Estimated by a model fitted to DFT

1. C2/c Cu6Sn5(001) on Pm-3m TmAu(110): ML-predicted r²SCAN+rVV10 work per unit area to separate the interface into two free surfaces 2.22 J/m²
2. ScTe(10-10) deposited on Zr₅Si₃(0001): ML-predicted r²SCAN+rVV10 work per unit area to separate the interface into two free surfaces 1.44 J/m²